MoMgO3 [C2/m] by ML-r²SCAN+U => estimated bandgap energy 1.4 eV
Ti7N8 [Cmmm] by ML-DFT (r2SCAN) => estimated bandgap energy 0.0 eV
Mg4Ca2As3P [Pmc2_1] by ML-DFT (r2SCAN) => estimated bandgap energy 1.7 eV
Cu12Br5O4F15 [P1] by ML-DFT (r2SCAN) => estimated bandgap energy 0.0 eV